# Estimates from a network trained on simulations for materials that may not exist

ML-r2SCAN run on glassy TiO2–MgO–SiO2 (48 mol% TiO2, 36 mol% MgO, 16 mol% SiO2) (remark: a learned potential made the glass) finished: formation energy per atom (ΔE_f) = -2.97 eV/atom
ML-r2SCAN+rVV10 run on InSe(0001) [P6_3/mmc] grown on rhombohedral MoS2(0001), coincidence cell 2 (remark: this method failed a lab check) finished: interfacial work of separation = 0.25 J m⁻²
ML-r2SCAN run on solid solution of oxygen in silver at a temperature of 400 K finished: Gibbs energy of GB segregation = -0.42 eV
ML-r2SCAN run on TiS–Cd2SeTe(001) interface finished: interfacial energy = 0.37 J m⁻²
ML-r2SCAN run on orthorhombic Zr2Ta2AlAs3(111) surface (space group Amm2) finished: surface energy σ = 1.53 J m⁻²
ML-HSE06 run on monoclinic BaMo(AsO4)2 (space group C2/m) finished: high-frequency relative permittivity = 3.34
ML-r2SCAN+rVV10 run on trigonal GaGeSb (space group P-3m1) finished: bulk modulus K = 57 GPa
ML-r2SCAN run on Zr5Ge4 (space group P41212) finished: direction-averaged coefficient of linear thermal expansion (CLTE) at 300 K = 8.7 ppm/K
ML-r2SCAN+D4 run on trigonal Sc3GaC3 (space group P3m1) finished: shear modulus G = 76 GPa
ML-r2SCAN with hybrid band edges run on film of amorphous Sc0.5Ti0.5O1.07N0.46 on SiGe3 (remark: a learned potential made the glass; this method failed a lab check) finished: CBO (barrier for electrons) = 0.88 eV
ML-r2SCAN+rVV10 run on LuS(100) grown on BaO2(001), coincidence cell 2 (remark: this method failed a lab check) finished: interfacial work of separation = 4.34 J m⁻²
ML-r2SCAN run on largely disordered LuTi gate electrode on amorphous Al2O3 (remark: a learned potential made the glass) finished: unrelaxed interfacial separation energy per unit area = 4.68 J m⁻²
ML-r2SCAN run on cubic Fr6Cs2Eu3TlF18 (space group Fm-3m) finished: estimated energy band gap = 0.37 eV
ML-r2SCAN run on largely disordered Y3Tl on amorphous SiO2 (remark: a learned potential made the glass; this method failed a lab check) finished: effective gate work function φ_m,eff = 3.18 eV
ML-r2SCAN+rVV10 with HSE06 band edges run on P63/mmc Tm(0001) on R-3m LaCuO2(01-12) (remark: this method failed a lab check; 4f levels left out) finished: n-type Schottky barrier height = 0.88 eV
ML-r2SCAN+rVV10 run on monoclinic Sr4Mg[B4O6(OH)6](GeO3)2 (space group C2/m) finished: hole effective mass m_h* = 8.6 m_0